Estimated by a model fitted to DFT

surrogate r2SCAN+rVV10 gives R32 Ni3S2(10-11) on I-42d CdGeAs2(100) (remark: this method failed a lab check: work of separation) an interfacial work of separation of 1.2 J m⁻².

surrogate r2SCAN+rVV10 predicts that Al(111) on Ni2Si(210) (Co2Si structure) (remark: this method has passed no lab check, and failed one on pairs that react) has an interfacial work of separation of 2.98 J m⁻².

surrogate r2SCAN+rVV10 gives Fm-3m LuS(100) on I4/mmm Sm2O2Te(101) (remark: this method failed a lab check: work of separation) an interfacial work of separation of 1.14 J m⁻².

surrogate r2SCAN+rVV10 gives Pm-3m LuMg(111) on C2/m ZnV2O6(10-1) (remark: this method failed a lab check: work of separation) an interfacial work of separation of 4.09 J m⁻².

surrogate r2SCAN+rVV10 predicts that the Hf(0001)/RuB2(110) interface (remark: this method has passed no lab check, and failed one on pairs that react) has an interfacial work of separation of 5.38 J m⁻².

surrogate r2SCAN+rVV10 gives Pa-3 ZnSe2(110) on Cc Cu2SiS3(010) an interfacial work of separation of 0.54 J m⁻².

surrogate r2SCAN+rVV10 gives Pca21 ZrO2(100) on Fm-3m SnTe(100) an interfacial work of separation of 0.41 J m⁻².

surrogate r2SCAN+rVV10 gives I4/mcm Nb5Si3(110) on P63/m Nb3Se4(10-10) an interfacial work of separation of 1.92 J m⁻².

surrogate r2SCAN+rVV10 predicts that Pnma Ca2Ge(001) on R-3c ScBO3(10-14) has an interfacial work of separation of 1.03 J m⁻².

surrogate r2SCAN+rVV10 gives Fm-3m NbN(100) on P-62m Yb3Si5(10-11) an interfacial work of separation of 1.41 J m⁻².

surrogate r2SCAN+rVV10 predicts that Pm-3m NbIr3(100) on Pnma PdGe(101) has an interfacial work of separation of 3.96 J m⁻².

surrogate r2SCAN+rVV10 gives Pm-3m LaCd(110) on F-43m GaP(110) (remark: this method failed a lab check: work of separation) an interfacial work of separation of 2.02 J m⁻².